amorphous Te45Se55
functional: an ML model of a learned potential
ρ_mass: 5.00 g/cm³

cubic tantalum carbide (100)/hexagonal beryllium oxide (10-10) contact
functional: ML-r2SCAN+rVV10 with HSE06 band edges
remark: this method failed a lab check
Ec − EF at the interface: 4.68 eV

Sn–Ge–Te–S glass (13 at.% Sn, 40 at.% Ge, 30 at.% Te and 17 at.% S)
functional: ML-r2SCAN+rVV10
remark: a learned potential made the glass
mass density ρm: 5.22 g/cm³

YGaO3 (Pnma), C dopant on an O site
functional: ML-HSE06
remark: further charges may be stable
E(0/−) - E_VBM: 3.34 eV